Estimates, from a fitted model

As a reference point, GeC has an ML-estimated effective mass of 0.409 m0.